Machine-learning estimates, not calculations

According to ML-estimated r2SCAN+rVV10, P63/mmc BN(0001) on Fm-3m K2PdCl6(111) has a work of separation W_sep of 0.28 J/m2.